amorphous SiO2/HfO2 with an oxide layer of Nd, at 3.6×10¹⁴ cations/cm²
functional: ML-DFT (r2SCAN)
remark: a learned potential made the glass; this method failed a lab check; the HfO2 is largely crystalline
Vth change: -0.574 V

a-SiO₂/a-HfO₂ (oxide layer: 50% Ca + 50% La)
functional: ML-DFT (r2SCAN)
remark: a learned potential made the glass; this method failed a lab check; the HfO2 is largely crystalline
Vth change: -0.789 V

amorphous SiO2/HfO2 with an oxide layer of 75% Sn and 25% Na
functional: ML-DFT (r2SCAN)
remark: a learned potential made the glass; this method failed a lab check; the HfO2 is largely crystalline
Vth change: -0.449 V

amorphous SiO₂/HfO₂ with a dipole layer of Mo oxide
functional: ML-DFT (r2SCAN)
remark: a learned potential made the glass; this method failed a lab check; the HfO2 is largely crystalline
Vth change: -0.245 V

a-SiO₂/a-HfO₂ (oxide layer: 50% La + 50% Ce)
functional: ML-DFT (r2SCAN)
remark: a learned potential made the glass; this method failed a lab check; the HfO2 is largely crystalline
Vth change: -0.543 V

a-SiO₂/a-HfO₂ (oxide layer: 75% Ga + 25% Ag)
functional: ML-DFT (r2SCAN)
remark: a learned potential made the glass; this method failed a lab check; the HfO2 is largely crystalline
Vth change: -0.334 V

(Ra,Lu)Ox-inserted amorphous SiO₂/HfO₂ at a cation dose of 10.9×10¹⁴ cm⁻² (50% Ra, 50% Lu)
functional: ML-DFT (r2SCAN)
remark: a learned potential made the glass; this method failed a lab check; the HfO2 is largely crystalline
Vth change: -0.687 V

amorphous SiO2/HfO2 with an oxide layer of 50% P and 50% W
functional: ML-DFT (r2SCAN)
remark: a learned potential made the glass; this method failed a lab check; the HfO2 is largely crystalline
Vth change: -0.353 V

amorphous SiO2/HfO2 with an oxide layer of Tb
functional: ML-DFT (r2SCAN)
remark: a learned potential made the glass; this method failed a lab check; the HfO2 is largely crystalline
Vth change: -0.410 V

amorphous SiO2/HfO2 with an oxide layer of 50% Ac and 50% Ce, at 10.9×10¹⁴ cations/cm²
functional: ML-DFT (r2SCAN)
remark: a learned potential made the glass; this method failed a lab check; the HfO2 is largely crystalline
Vth change: -0.540 V

amorphous SiO2/HfO2 with an oxide layer of 75% W and 25% Li
functional: ML-DFT (r2SCAN)
remark: a learned potential made the glass; this method failed a lab check; the HfO2 is largely crystalline
Vth change: -0.494 V

(Dy,Ti)Ox-inserted amorphous SiO₂/HfO₂ at a cation dose of 3.6×10¹⁴ cm⁻² (50% Dy, 50% Ti)
functional: ML-DFT (r2SCAN)
remark: a learned potential made the glass; this method failed a lab check; the HfO2 is largely crystalline
Vth change: -0.193 V

a-SiO₂/a-HfO₂ (oxide layer: 50% Po + 50% Ta)
functional: ML-DFT (r2SCAN)
remark: a learned potential made the glass; this method failed a lab check; the HfO2 is largely crystalline
Vth change: -0.803 V

a-SiO₂/a-HfO₂ (oxide layer: 75% Lu + 25% Gd)
functional: ML-DFT (r2SCAN)
remark: a learned potential made the glass; this method failed a lab check; the HfO2 is largely crystalline
Vth change: -0.292 V

a-SiO₂/a-HfO₂ (oxide layer: 75% Ti + 25% Y)
functional: ML-DFT (r2SCAN)
remark: a learned potential made the glass; this method failed a lab check; the HfO2 is largely crystalline
Vth change: -0.119 V

a-SiO₂/a-HfO₂ (oxide layer: 75% La + 25% Li)
functional: ML-DFT (r2SCAN)
remark: a learned potential made the glass; this method failed a lab check; the HfO2 is largely crystalline
Vth change: -0.745 V